Task: estimate the ML model of a dielectric-dependent hybrid with spin–orbit coupling result for the β-Al0.5In0.25Ga1.25O3/β-Ga1.5Al0.5O3 heterojunction on a (010) β-Al1.25Ga0.75O3 substrate (remark: this method failed a lab check).
Answer: hole barrier from the first layer into the second 0.1 eV

Q: What does an ML model of a dielectric-dependent hybrid with spin–orbit coupling give for β-AlIn0.25Ga0.75O3/β-Al1.25In0.5Ga0.25O3 on β-In0.25Ga1.75O3(010) (remark: this method failed a lab check)?
A: The hole barrier from the first layer into the second is 0.1 eV.